Rough figures, taken from calculations and perturbed at random

monoclinic HfO2 in P21/c, Al on Hf's site next to In on Hf's site / approximate DFT-HSE06 (remark: the host may rearrange around Al_Hf–In_Hf(0)) / complex binding energy (positive if bound) for Al(Hf)^{0} + In(Hf)^{0} -> (Al(Hf)–In(Hf))^{0} 1.26 eV
θ-Al2O3 in C2/m, Mg-vacancy pair (Mg(Al)–V(O)) / approximate DFT-HSE06 / complex binding energy (positive if bound) for Mg(Al)^{1-} + V(O)^{2+} -> (Mg(Al)–V(O))^{1+} 1 eV